Estimates, from a fitted model

# ML-estimated Debye θ [kelvin]; ML-estimated Hill shear modulus [GPa]; ML-estimated highest phonon frequency [cm^-1]
Re2BI = 208 43.9 646
GaP0.17Sb0.83 = 287 36.2 337
In2Sb = 135 12.2 111
In(P2Tb3)2 = 282 47.6 304
Ti2LiN = 535 66 671
K2BS = 235 9.0 1005
Ba2Re3Ag5 = 174 29.2 210
Bi1.84Sb0.16Rh3.5S2 = 203 35.1 365
CoGe3 = 388 65 292
BiIr2 = 200 60 197
CeSi3Au = 329 54 394
MnNiSe4 = 273 34.8 271
La3(B3Ir4)2 = 363 106 620
PPt = 266 58 447
SrCo2 (No. 227) = 242 26.1 234
Sr2Pd2Sb2OF2 = 208 27.1 442
Co2Os2O7 = 450 80 702
SnF = 196 14.5 305
Ca2CuTeO6 = 458 58 751
EuLu2Ga4SnPt10 = 226 55 250
Sr2La17 = 140 13.5 123
SrCo2Si9 = 551 77 461
Cs5CoSO2 = 126 7.4 523
EuZnCoS4 = 287 28.6 374